Estimated by a model fitted to DFT

Crystal, Space group, Case, Method, Binding energy for As(Si)⁺ + S(C)⁰ -> (As(Si)–S(C))⁺ (positive = bound) [eV]
4H-SiC, P6₃mc, arsenic at the silicon position complexed with sulfur at the carbon position, ML-predicted hybrid DFT (HSE06), 1.05